Machine-learning estimates, not calculations

ordered Hf0.5Zr0.5O2 (Pc), beryllium-vacancy pair (Be_Zr–Vac_Hf), alloy with ordered site occupancy
functional: surrogate HSE06
remark: shallow levels aren't counted
E(3-/4-) - E_VBM: 2.09 eV

wurtzite GaN (P63mc), boron-carbon pair (B_Ga–C_i)
functional: ML-HSE06
remark: shallow levels aren't counted
E(0/-) - E_VBM: 3.11 eV

zincblende InP, sulfur-sodium pair (S_P–Na_i)
functional: ML-HSE06
Eb for S_P⁺ + Na_i⁺ ⇌ (S_P-Na_i)²⁺ (isolated defects minus complex): -0.42 eV

w-AlN, germanium-carbon pair (Ge_Al–C_i)
functional: ML-predicted HSE06
Eb for Ge_Al⁻ + C_i²⁻ ⇌ (Ge_Al-C_i)³⁻ (isolated defects minus complex): 0.55 eV

C (Fd-3m), aluminum-fluorine pair (Al_C–F_i)
functional: estimated HSE06
Eb for EF = Ev + Eg/2 (isolated defects minus complex): -0.42 eV

alpha-quartz SiO2 (P3221), Al on Si's site next to Nb on Si's site
functional: estimated HSE06
remark: shallow levels aren't counted
E(0/-) - E_VBM: 5.65 eV

beta-Si3N4 (P63/m), carbon-zirconium pair (C_N–Zr_Si)
functional: ML-predicted HSE06
Eb for C_N⁻ + Zr_Si⁰ ⇌ (C_N-Zr_Si)⁻ (isolated defects minus complex): -0.25 eV

baddeleyite (ZrO2), indium-copper pair (In_Zr–Cu_i)
functional: ML-HSE06
remark: shallow levels aren't counted
E(2+/+) - E_VBM: 0.65 eV

2H-MoS2 (P63/mmc), gallium-magnesium pair (Ga_Mo–Mg_Mo)
functional: ML-predicted HSE06
Eb for Ga_Mo⁻ + Mg_Mo⁻ ⇌ (Ga_Mo-Mg_Mo)²⁻ (isolated defects minus complex): 0.55 eV

rutile GeO2 (P42/mnm), Mn_i diffusion, q = +1
functional: ML-HSE06
migration barrier: 0.49 eV

4H-SiC (P63mc), N on C's site next to Te on C's site
functional: ML-predicted HSE06
remark: shallow levels aren't counted
E(+/0) - E_VBM: 3.01 eV

theta-Al2O3, magnesium-iron pair (Mg_Al–Fe_i)
functional: surrogate HSE06
Eb for Mg_Al⁻ + Fe_i²⁺ ⇌ (Mg_Al-Fe_i)⁺ (isolated defects minus complex): 1.45 eV